Estimates for ideal, clean interfaces

β-W(100) on top of cubic MgAu(110) by surrogate r²SCAN+rVV10 => ideal work of separation 3.1 J/m2
Ag(111) on SiO2(100) (rutile structure) by surrogate r²SCAN+rVV10 (remark: this method failed a lab check: a work of adhesion's change between two substrates) => ideal work of separation 0.4 J/m2
tetragonal CoPt(001) on top of TiSi2-type RuAl2(111) by surrogate r²SCAN+rVV10 (remark: this method failed a lab check: work of separation) => ideal work of separation 3.4 J/m2
Fm-3m KI(110) on P-31m Li2ZrF6(10-10) by surrogate r²SCAN+rVV10 => ideal work of separation 0.2 J/m2
D03 Fe3Si(110) on top of orthorhombic Sb2Se3(101) by surrogate r²SCAN+rVV10 (remark: this method failed a lab check: work of separation) => ideal work of separation 2 J/m2
P63/mmc Hf2S(10-12) on Fm-3m HgF2(111) by surrogate r²SCAN+rVV10 (remark: this method failed a lab check: work of separation) => ideal work of separation 5.3 J/m2
Ia-3 Pr2O3(110) on P21/c LaTaO4(100) by surrogate r²SCAN+rVV10 => ideal work of separation 2 J/m2
Pca21 HfO2(100) on P213 RuGe(100) by surrogate r²SCAN+rVV10 => ideal work of separation 1.4 J/m2
tetragonal MoSi2(101) on top of bcc V(110) by surrogate r²SCAN+rVV10 => ideal work of separation 4.7 J/m2
P-3m1 PtSe2(0001) on Fd-3m Si(111) by surrogate r²SCAN+rVV10 (remark: this method failed a lab check: work of separation) => ideal work of separation 1.7 J/m2
Pm-3m YB6(110) on C2/m Ga2O3(100) by surrogate r²SCAN+rVV10 (remark: this method failed a lab check: work of separation) => ideal work of separation 1.4 J/m2
rhombohedral Y2C(0001) on top of hexagonal Ta2GaC(0001) by surrogate r²SCAN+rVV10 => ideal work of separation 3.2 J/m2
rhombohedral Sr2NBr(10-14) on top of cubic CsPbF3(110) by surrogate r²SCAN+rVV10 => ideal work of separation 0.7 J/m2
bcc Ta(110) on top of tetragonal MoSi2(101) by surrogate r²SCAN+rVV10 => ideal work of separation 4.6 J/m2
C15 ScNi2(110) on top of hcp Er(0001) by surrogate r²SCAN+rVV10 => ideal work of separation 3.6 J/m2
P-6m2 LiPd(0001) on Fm-3m GeTe(111) by surrogate r²SCAN+rVV10 (remark: this method failed a lab check: work of separation) => ideal work of separation 1.4 J/m2